# A fitted model's guesses for possibly hypothetical materials

ML-r2SCAN with hybrid band edges run on a-Si3N4–GaN interface (remark: a learned potential made the glass; this method failed a lab check) finished: conduction-edge offset (insulator relative to the semiconductor) = 1.95 eV
ML-DFT-r2SCAN run on Lu3Si on amorphous Al2O3 (remark: a learned potential made the glass; this method failed a lab check) finished: effective metal work function = 3.39 eV